Properties predicted by machine learning for possibly hypothetical materials

| crystal | method | remark | barrier height ΦBn [eV] |
|---|---|---|---|
| Mo3S4/gallium nitride (000-1) metal-semiconductor junction | ML-r²SCAN with HSE06 band edges | this method failed a lab check | 1.74 |
| rhodium ditelluride/c-BN (001) metal-semiconductor junction | ML-r²SCAN with HSE06 band edges | this method failed a lab check | 3.46 |